Output of a DFT surrogate for possibly hypothetical materials (not calculations):

formula  symmetry  system  theory  remark  result
Sn0.67Ga0.27Al0.06O1.835 glass  -  -  ML-r2SCAN  a learned potential made the glass  static dielectric constant 13.7
Ge0.19As0.15Se0.5S0.16 glass  -  -  ML-r²SCAN+rVV10  a learned potential made the glass  Young's modulus 14.6 GPa
triclinic Rb8Sr6Nd6SnTe7O42  P-1, no. 2  -  ML-r2SCAN  -  energy of formation -2.32 eV/atom
In0.125Ga0.875As0.8125P0.1875/In0.375Ga0.625P heterojunction, strained to In0.0625Al0.9375As (001)  -  -  ML-HSE06 + SOC  this method failed a lab check  hole barrier from the first layer into the second 0.34 eV
cubic VCrRuGa  F-43m, no. 216  single Ru ↔ V site swap, charge: 0  ML-r2SCAN  -  energy to exchange two nearby atoms 0.26 eV
triclinic C16H16O14U(001) surface  P-1, no. 2  -  ML-r²SCAN+rVV10  -  ionization energy 6.40 eV
trigonal Sr3MnSn2O9  P-3m1, no. 164  -  ML-HSE06  -  predicted band gap 2.62 eV
rhombohedral Ti3Ga2C2  R-3m, no. 166  -  ML-r2SCAN  -  shear modulus 97 GPa
two-layer IrS2 (bulk space group 160)  -  -  ML-r²SCAN+rVV10  this method failed a lab check  work of separation 0.558 J/m²
Ta12ZrN7  P-6  Ta and Zr on each other's sites, charge: 0  ML-r2SCAN  -  energy to exchange two nearby atoms 0.15 eV
hexagonal Yb2Ni12P7  P-6, no. 174  -  ML-r2SCAN  -  bulk modulus 178 GPa
amorphous Mg43Sb10Te17Se30  -  -  ML-r2SCAN  a learned potential made the glass  static dielectric constant 14.6